1. InGa<sub>2</sub>As<sub>3</sub> (space group Cc), zirconium dopant on an indium site (Zr<sub>In</sub>): an ML model of the study of a defect (r2SCAN+rVV10, against HSE06's band edges) (remark: further charges may be stable) defect formation enthalpy at mid-gap E<sub>F</sub> under the growth conditions most favourable to the defect 1.92 eV
2. InAs–InGaP (In content 12.5%) heterointerface on GaP(001): ML-HSE06 + spin-orbit coupling (remark: this method failed a lab check) band offset VBM(InAs) − VBM(In<sub>0.125</sub>Ga<sub>0.875</sub>P) 0.98 eV
3. Al<sub>5</sub>P<sub>3</sub>Te<sub>3</sub> (space group P6<sub>3</sub>), vacancy on the aluminum sublattice (V<sub>Al</sub>): ML-r2SCAN+rVV10 with HSE06 band edges (remark: further charges may be stable) (-1/0) level relative to the valence band maximum 0.38 eV
4. Ca<sub>2</sub>Mn<sub>5</sub>Fe<sub>5</sub>O<sub>18</sub> (space group P1): ML-HSE06 predicted energy gap 1.44 eV
5. LaGdHf<sub>2</sub>O<sub>7</sub> (space group Imma), one gadolinium and one lanthanum atom with their lattice sites swapped, charge: 0: ML-r²SCAN close anti-site pair energy -0.03 eV
6. Rh<sub>2</sub>FeAl (space group Fm-3m), (111)-oriented surface: ML-RPBE RPBE adsorption energy of N 0.12 eV
7. Mo<sub>3</sub>Te<sub>4</sub> (11-20) [R-3]/BaO (100) [Fm-3m] Schottky contact, coincidence cell 2: ML-r2SCAN+rVV10 with HSE06 band edges (remark: this method failed a lab check) Schottky barrier height for electrons 2.42 eV
8. LaInS<sub>2</sub> (space group P6<sub>3</sub>/mmc), vacancy on the indium sublattice (V<sub>In</sub>): ML-r2SCAN with HSE06 band edges (remark: further charges may be stable) (0/+1) level relative to the valence band maximum 0.14 eV
9. Al<sub>3</sub>Cu deposited on a-HfSiO<sub>4</sub>: ML-r²SCAN (remark: a learned potential made the glass) unrelaxed W<sub>sep</sub> 1.14 J/m^2
10. amorphous Fe<sub>0.66</sub>B<sub>0.23</sub>Si<sub>0.11</sub>: ML-r²SCAN (remark: a learned potential made the glass) formation energy per atom (E<sub>form</sub>) -0.05 eV atom⁻¹
11. amorphous Nb53P30Zr17: ML-r²SCAN (remark: a learned potential made the glass; the modulus is about 15% above a fully relaxed glass's) Young's modulus E 162 GPa
12. Fr9Ag3Sb2I6 (space group R-3m): ML-HSE06 predicted energy gap 1.84 eV
13. Ba<sub>7</sub>Zr(BO<sub>3</sub>)<sub>6</sub> (space group R-3), beryllium dopant on a boron site (Be<sub>B</sub>), at the allowed chemical potentials that minimize its formation energy: ML-r2SCAN with HSE06 band edges (remark: further charges may be stable) midgap formation energy 0.52 eV
14. RbAuTeS3 (space group P21/m), Sb on S's site: ML-r2SCAN+rVV10 with HSE06 band edges (remark: further charges may be stable) (-1/0) level relative to the valence band maximum 0.82 eV
15. Sb<sub>2</sub>S<sub>3</sub> (space group R-3m): ML-r2SCAN+rVV10 predicted energy gap 0.48 eV
16. YTa<sub>3</sub>O<sub>9</sub> (space group C2), temperature: 300 K: ML-r²SCAN isotope-pure lattice thermal conductivity (LTC) 3.6 W/m-K
17. ScInSe3 (space group R3m), (11-20) surface, from the bulk band edges: ML-r2SCAN+rVV10 ionization potential 5.62 eV
18. AgFeO2 (space group R-3m), Ag migration by the interstitial mechanism, charge: 1, path: the easiest: ML-HSE06 on a learned potential's paths migration energy 0.13 eV
19. Al<sub>2</sub>O<sub>3</sub> (100) [C2/m]/RbTmO<sub>2</sub> (10-14) [R-3m] junction: ML-r2SCAN+rVV10 with HSE06 band edges (remark: 4f levels left out) band offset VBM(Al<sub>2</sub>O<sub>3</sub>) − VBM(RbTmO<sub>2</sub>) -0.84 eV
20. RbF (100) [Fm-3m]/Se (10-10) [P3<sub>1</sub>21] junction: ML-r2SCAN+rVV10 with HSE06 band edges band offset VBM(RbF) − VBM(Se) -2.51 eV
21. Na<sub>2</sub>Pt(CN)<sub>4</sub> (space group I4/mcm), (100)-oriented surface: ML-r²SCAN ionization potential 5.86 eV
22. Ra<sub>2</sub>LaNbO<sub>6</sub> (space group P-42m): ML-r²SCAN static dielectric constant ε<sub>0</sub> 54.0
23. Zr<sub>6</sub>Pd<sub>7</sub>Al<sub>16</sub> (space group Fm-3m): ML-LDA modulus of rigidity 85 GPa
24. CeNiBC (space group P4/nmm): ML-r²SCAN plasma frequency 2.73 eV